Estimates, from a fitted model

For each compound: ML-estimated bandgap [eV]; ML-estimated microhardness [GPa]; ML-estimated static dielectric constant
CdS0.1Se0.9 = 1.74, 0.92, 10
SZn0.9Zr0.1 = 3.00, 2.65, 10
ZnAg2GeSe4 = 1.61, 2.03, 10
Cs4Mg(SiSe3)2 = 2.99, 1.45, 7.7
TiTl0.95Na0.05S2 = 0.98, 1.53, 41
As0.48P0.52 = 0.21, 3.45, 16
YAgSnS4 = 1.65, 2.62, 14
K0.1158Zn0.98Cu1.8142Si1.03Se4 = 2.27, 3.11, 10
LaCaCuSe3 = 2.04, 2.24, 15
CsErBaSe3 = 2.92, 1.55, 11
CsGaS6 = 2.69, 1.37, 7.6
BaOSeZn = 3.33, 2.99, 13
SeO = 3.07, 1.63, 8
Ce(GaS2)3 = 2.27, 3.61, 13
CsPbI0.39Br2.61 = 2.29, 0.435, 22
CsPr0.06La0.94GeS4 = 3.49, 2.06, 11
BaGd1.4Nd0.6CuO5 = 2.09, 7.0, 21
tetragonal Mg2Cd3O5 (space group I-4m2) = 3.13, 5.5, 15
YHoSb2O8 = 4.18, 6.7, 13
WS1.75Se0.25 = 1.98, 6.5, 11
BaAg4Se4 = 0.82, 0.82, 14
ZnCuPdO4 = 1.39, 7.2, 12
Ag2MnSe2 = 1.05, 0.74, 16
Cs2LiLuBr6 = 6.15, 0.66, 8
Fe0.05Zn2.95Se2Te = 2.26, 1.59, 10
AlAs3Pb3F24 = 5.78, 1.58, 10
Sr3Ge0.75Si0.25Sb2Se8 = 1.17, 1.65, 24
Sb2.9P0.1BTeO9 = 3.43, 5.3, 15
CuGa0.96In0.04S2 = 2.40, 4.26, 9
Ta2Pd0.85Mn0.15S6 = 0.81, 2.92, 22
LiKZnSe2 = 2.96, 1.37, 10
hexagonal Rb6NiO4 (space group P63mc) = 1.65, 1.62, 9